Output of a DFT surrogate for materials that may not exist (not calculations).

[ML-r2SCAN+rVV10 with HSE06 band edges] Sr(111)/B-type pentoxide-type Ta₂O₅(111): electron barrier = 0.45 eV
[ML-r2SCAN+rVV10 with HSE06 band edges] Cr(110) on YAlO3(010) (orthorhombic perovskite structure): electron barrier = 3.45 eV
[ML-r2SCAN+rVV10 with HSE06 band edges] Hf(0001)/rock salt-type CaO(001): electron barrier = 1.19 eV
[ML-r2SCAN+rVV10 with HSE06 band edges] CuPd(110) on C(111) (diamond structure): electron barrier = 3.86 eV